Estimated by a model fitted to DFT

With ML-estimated r2SCAN+rVV10, we obtain for Pm-3m FeNi3(111) on R-3m NaHF2(01-12) (remark: this method failed a lab check: work of separation) an ideal work of separation of 0.41 J m⁻². With ML-estimated r2SCAN+rVV10, we obtain for Fe(100) deposited on CaZrO3(010) (remark: this method failed a lab check: work of separation) an ideal work of separation of 2.1 J m⁻². With ML-estimated r2SCAN+rVV10, we obtain for W5Si3(100) deposited on BaMg2Sb2(10-11) (remark: this method failed a lab check: work of separation) an ideal work of separation of 1.47 J m⁻². With ML-estimated r2SCAN+rVV10, we obtain for Ir(111) on GeO2(101) (rutile structure) (remark: this method failed a lab check: a work of adhesion's change between two substrates) an ideal work of separation of 1.49 J m⁻².